Machine-learning estimates, not calculations

formula & method & remark & work of separation [J/m²] \\
\hline
MgO$_{2}$H$_{2}$(0001) on Ga$_{4}$GeO$_{8}$(20$\bar{1}$) & ML-predicted r2SCAN+rVV10 & - & 0.55 \\
Ba$_{2}$PdF$_{6}$(100) on Li$_{3}$TaO$_{4}$(001) & ML-predicted r2SCAN+rVV10 & - & 1.04 \\
C2/m Sb2AsS2(20-1) on R-3 CaSnF6(01-12) & ML-predicted r2SCAN+rVV10 & - & 0.26 \\
YB$_{6}$(110) on TaSe$_{3}$(001) & ML-predicted r2SCAN+rVV10 & - & 1.13 \\
P-3m1 Hf2N2S(01-11) on P-3m1 CaZn2As2(0001) & ML-predicted r2SCAN+rVV10 & - & 0.64 \\
I4/mcm Hf2Si(101) on Pcca BiGaO3(100) & ML-predicted r2SCAN+rVV10 & this method failed a lab check: work of separation & 3.02 \\
RuAl(111) on cubic TaN(100) & ML-predicted r2SCAN+rVV10 & - & 4.08 \\
Mo(110) on Hf$_{2}$S(10$\bar{1}$0) & ML-predicted r2SCAN+rVV10 & - & 3.73 \\